A fitted model's guesses for known or invented materials

When Pd5B2 on β-Ga2O3(010) is calculated with ML-r²SCAN with HSE06 band edges (remark: this method failed a lab check), the electron barrier is 0.7 eV. We ran ML-r²SCAN+rVV10 on amorphous W59Zn41 oxide (remark: a learned potential made the glass) and found that its density is 5.8 g/cm³. When a V2AlC/Si(100) stack, with interfacial Pt is calculated with ML-DFT (r2SCAN), the interface energy is 0.4 J/m². When the Cd_Ni–Ni_Cd double antisite in Ca5 Cd1 Ni1 Se7 in R3m, No. 160 (charge: 0) is calculated with ML-DFT (r2SCAN), the energy to exchange two nearby atoms is -0.1 eV.